Surrogate-model predictions

With ML-predicted HSE06 hybrid DFT, we obtain for Co diffusing interstitially in hexagonal BN in P6$_3$/mmc, hexagonal (+1 charge state) a migration barrier of 0.23 eV. Calculations on Ga on Si's site next to Li on Si's site in diamond cubic Si in Fd-3m with ML-estimated HSE06 hybrid DFT yield a binding energy (isolated defects minus complex) for neutral pair from neutral constituents of 1.3 eV. With surrogate HSE06 hybrid DFT, we obtain for Be on In's site next to K on In's site in InGaZnO4 in P2/m (an ordered alloy) (remark: shallow levels aren't counted) a (0/-1) CTL above the VBM of 0.98 eV. Calculations on Mn$_{i}$–Fe$_{Ga}$ in beta-Ga$_2$O$_3$ in C2/m, monoclinic with ML-predicted HSE06 hybrid DFT (remark: shallow levels aren't counted) yield a (+3/+2) CTL above the VBM of 1.14 eV. With ML-HSE06 hybrid DFT, we obtain for N$_{i}$–Sb$_{Si}$ in 4H-SiC a binding energy (isolated defects minus complex) for Sb$_{Si}^{+1}$ + N$_{i}^{+1}$ ⇌ (Sb$_{Si}$–N$_{i}$)$^{+2}$ of -0.75 eV. Calculations on Ti$_{Y}$–O$_{Y}$ in cubic Y$_2$O$_3$ in Ia$\bar{3}$, cubic with surrogate HSE06 hybrid DFT yield a binding energy (isolated defects minus complex) for O$_{Y}^{-2}$ + Ti$_{Y}^{0}$ ⇌ (O$_{Y}$–Ti$_{Y}$)$^{-2}$ of 1.44 eV. Calculations on Mn$_{i}$–H$_{i}$ in monoclinic HfO$_2$ in P2$_1$/c, monoclinic with surrogate HSE06 hybrid DFT yield a binding energy (isolated defects minus complex) for H$_{i}^{+1}$ + Mn$_{i}^{+3}$ ⇌ (H$_{i}$–Mn$_{i}$)$^{+4}$ of -0.42 eV. With estimated HSE06 hybrid DFT, we obtain for Lu on Al's site next to O on N's site in wurtzite AlN in P63mc (remark: shallow levels aren't counted) a (0/-1) CTL above the VBM of 4.94 eV. With estimated HSE06 hybrid DFT, we obtain for Hf on Ga's site next to Sb on Ga's site in wurtzite GaN in P63mc a binding energy (isolated defects minus complex) for Hf$_{Ga}^{+1}$ + Sb$_{Ga}^{+2}$ ⇌ (Hf$_{Ga}$–Sb$_{Ga}$)$^{+3}$ of -0.85 eV. Calculations on F$_{P}$–Ag$_{In}$ in zinc-blende InP with surrogate HSE06 hybrid DFT yield a binding energy (isolated defects minus complex) for E$_F$ at the CBM of 1.25 eV. With ML-estimated HSE06 hybrid DFT, we obtain for vanadium diffusing interstitially in wurtzite BeO in P6$_3$mc, hexagonal (+2 charge state) a migration barrier of 1.69 eV. With estimated r2SCAN meta-GGA, we obtain for Co diffusing interstitially in cuprite Cu$_2$O in Pn$\bar{3}$m, cubic (neutral) a migration barrier of 0.5 eV. Calculations on a vacancy of O next to interstitial C in anatase TiO2 in I41/amd with surrogate HSE06 hybrid DFT (remark: shallow levels aren't counted) yield a (+6/+4) CTL above the VBM of 2.52 eV. With ML-HSE06 hybrid DFT, we obtain for H$_{i}$–F$_{As}$ in zinc-blende BAs (remark: shallow levels aren't counted) a (0/-1) CTL above the VBM of 1.35 eV. Calculations on Br diffusing interstitially in zinc-blende GaSb in F$\bar{4}$3m, cubic (+1 charge state) with ML-r2SCAN meta-GGA yield a migration barrier of 1.09 eV. Calculations on Sb on Ge's site next to interstitial Cu in diamond-cubic Ge in Fd-3m with ML-estimated HSE06 hybrid DFT yield a binding energy (isolated defects minus complex) for neutral pair from neutral constituents of -0.11 eV.